Machine-learning estimates, not calculations

surrogate r2SCAN+rVV10 predicts that the Cu<sub>3</sub>Au(111)/Pd-terminated delafossite-structured PdCoO<sub>2</sub>(0001) interface (remark: this method has passed no lab check, and failed one on pairs that react) has a separation work of 3.87 J/m2.